Machine-learned estimates follow: all values approximate what the named method would give, and none is a calculation or measurement. Some random noise has been added.

Q: What is the estimated HSE06 pair stabilization energy (energy saved by combining two neutral defects into a neutral complex) for the nearest-neighbour pair of an extra F atom between lattice sites and Zr at an interstitial site in SiGe? A: about 1.30 eV.
Property: binding energy (neutral pair relative to its separate neutral parts, positive if bound); system: a substitutional Ti atom with Fe on a host lattice site as its nearest neighbour in Si; estimated HSE06 value: 1.5 eV.
Checked the estimated HSE06 interstitial detachment energy (cost of moving the added interstitial far from the cluster, all species neutral) for interstitial Hf added to a vacant site bordered by three B in substitutional positions in Si and got 5.2 eV.
Note on Li at an interstitial site and H occupying one Ge site side by side in SiGe: pair binding energy (energy of the isolated neutral defects minus that of the neutral pair) with estimated HSE06 is 1.7 eV.
For an extra Cl atom between lattice sites immediately neighbouring one vanadium atom in an interstitial position in germanium, the pair binding energy (neutral charge states, negative if unbound) expected from estimated HSE06 is 0.11 eV.
With the estimated HSE06 functional, the pair binding energy (neutral charge states, negative if unbound) for substitutional Mo in the first coordination shell of a single Pt atom replacing Ge in germanium works out to 0.54 eV.
If you need the defect binding energy (pair and separate parts all uncharged, positive means bound) for a defect pair in SiGe, ordered as zinc blende (the real alloy is random) with Ru substituting for Ge next to one Li atom in place of a host Si atom, estimated HSE06 gives 1.57 eV.
In estimated HSE06, the complex binding energy (sum of the two neutral formation energies minus that of the neutral pair) associated with a pair of adjacent defects in SiGe, ordered as zinc blende (the real alloy is random) comprising As substituting for Ge and Zr occupying one Ge site is 0.82 eV.
The table lists the estimated HSE06 defect binding energy (pair and separate parts all uncharged, positive means bound) for a pair of adjacent defects in Ge comprising a single Nb atom replacing Ge and a substitutional S atom as 1.4 eV.
With estimated HSE06, the incremental interstitial binding energy for the defect in Si made by adding the Mn_i defect to the dopant-decorated vacancy CV (remark: all defects neutral) is about 4.19 eV.
Within estimated HSE06, the pairing energy (isolated neutral defects minus neutral pair, positive if bound) for the Ag-on-Si substitution as a nearest neighbour of vanadium at an interstitial site in silicon comes to 2.0 eV.
With the estimated HSE06 functional, the binding energy (cost of moving the two defects far apart, all species neutral) for Ru occupying one Si site immediately neighbouring an interstitial Fe atom in SiGe, ordered as zinc blende (the real alloy is random) works out to 1.51 eV.
The predicted defect-defect binding energy for the 1NN complex of substitutional Mo on the Si site with a single C interstitial in silicon (remark: all defects neutral), using estimated HSE06, is 2.61 eV.
When a defect pair in germanium with an interstitial Ti atom next to Pt occupying one Ge site is treated with estimated HSE06, the defect binding energy (pair and separate parts all uncharged, positive means bound) is about 1.70 eV.
Applied to As on the Ge sublattice in the first coordination shell of a single Pd atom replacing Si in SiGe, ordered as zinc blende (the real alloy is random), estimated HSE06 gives the complex binding energy (sum of the two neutral formation energies minus that of the neutral pair) as 2.0 eV.
